{"compound": "Nb2Bi", "space_group": "C2/m", "system": "(001) surface", "method": "ML-r²SCAN", "vacuum work function [eV]": 4.31}